Estimates from a network trained on simulations for known or invented materials (not simulated directly)

When the interface of KxAg1−xNbO3 (x = 0.5) with LaxY1−xScO3 (x = 0.5), (001) orientation, at the in-plane lattice constant of Ca0.5Pb0.5Zr0.5Ge0.5O3 is calculated with an ML model of a dielectric-dependent hybrid+SOC (remark: this method failed a lab check), the conduction band step from K0.5Ag0.5NbO3 to La0.5Y0.5ScO3 is 3.3 eV. When the interface of KTaxNb1−xO3 (x = 0.5) with KNbxSb1−xO3 (x = 0.5), (001) orientation, at the in-plane lattice constant of SrZr0.25Ti0.75O3 is calculated with an ML model of a dielectric-dependent hybrid+SOC (remark: this method failed a lab check), the conduction band step from KTa0.5Nb0.5O3 to KNb0.5Sb0.5O3 is 1.0 eV.